# Properties predicted by machine learning

[ML-r2SCANh] AlIn₈Ga₇O₂₄ (space group Pm) (remark: without LO-TO splitting): top zone-centre optical mode = 770 cm⁻¹
[ML-HSE06 hybrid DFT] H₂₁C₂₅N₃O₄ (space group Cc): electronic dielectric constant = 2.92
[ML-r2SCAN+rVV10] orthorhombic InGaN₂(010) [wurtzite (10-10)]/α-Mg₃Sb₂(10-11), lattice match 4 (remark: this method failed a lab check): W_sep = 1.40 J/m2
[ML-r2SCAN+rVV10] amorphous In60Se40 (remark: a learned potential made the glass): Young's modulus = 36.4 GPa